Surrogate-model predictions

| compound | method | remark | result |
|---|---|---|---|
| YPt₃ (100) (Pm3̄m)/TaO₂ (100) (P4₂/mnm) junction | ML-predicted r2SCAN+rVV10 | - | work of separation (WoS) 2 J m-2 |
| Pt₃Si (101̄) (C2/m)/Ru (101̄0) (P6₃/mmc) junction | ML-predicted r2SCAN+rVV10 | - | work of separation (WoS) 4.2 J m-2 |
| PbS (110) (Fm3̄m)/Rb₂Se (110) (Fm3̄m) junction | ML-predicted r2SCAN+rVV10 | - | work of separation (WoS) 0.7 J m-2 |
| MoSi₂ (001) (I4/mmm)/LaP (100) (Fm3̄m) junction | ML-predicted r2SCAN+rVV10 | this method failed a lab check: work of separation | work of separation (WoS) 1.5 J m-2 |
| VB₂ (101̄2) (P6/mmm)/YNi₂ (111) (Fd3̄m) junction | ML-predicted r2SCAN+rVV10 | - | work of separation (WoS) 4 J m-2 |
| AgMg (110)–BaO-terminated BaSnO₃ (001) (cubic perovskite type) interface | ML-predicted r2SCAN+rVV10 | this method failed a lab check: a work of adhesion's change between two substrates | interfacial cleavage energy 0.7 J m-2 |
| FeRh (110) (Pm3̄m)/YNi₂ (100) (Fd3̄m) junction | ML-predicted r2SCAN+rVV10 | - | work of separation (WoS) 3.8 J m-2 |
| Os (0001)–TiO2-terminated BaTiO₃ (001) (cubic perovskite type) interface | ML-predicted r2SCAN+rVV10 | this method failed a lab check: a work of adhesion's change between two substrates | interfacial cleavage energy 2.1 J m-2 |
| YH₂ (111) (Fm3̄m)/TiTc (110) (Pm3̄m) junction | ML-predicted r2SCAN+rVV10 | - | work of separation (WoS) 2.5 J m-2 |
| P63/mmc Ru2B3(10-12) on Fm-3m Ca(111) | ML-predicted r2SCAN+rVV10 | - | work of separation (WoS) 2.9 J m-2 |
| MoN (101̄0) (P6₃mc)/BaNbO₃ (100) (Pm3̄m) junction | ML-predicted r2SCAN+rVV10 | - | work of separation (WoS) 2.8 J m-2 |
| Au (100) (Fm3̄m)/Pb₂ZrTiO₆ (110) (I4mm) [perovskite (100)] junction | ML-predicted r2SCAN+rVV10 | this method failed a lab check: work of separation | work of separation (WoS) 1 J m-2 |